ordered K₀.₅RbNa₁.₅AsO₄ (No. 121) by ML-DFT-r2SCAN → CBM effective mass 0.5 m₀
PtSnO (Pca21) by ML-DFT-r2SCAN → CBM effective mass 0.3 m₀